Estimated by a model fitted to DFT

compound & theory & ideal work of separation (W_sep) [J m-2] \\
\hline
film of tetragonal FePt(001) on FeB-type ZrGe(110) & ML-r2SCAN+rVV10 & 3.88 \\
film of tetragonal Pd4Se(100) on hexagonal Cr2AlC(0001) & ML-r2SCAN+rVV10 & 5.16 \\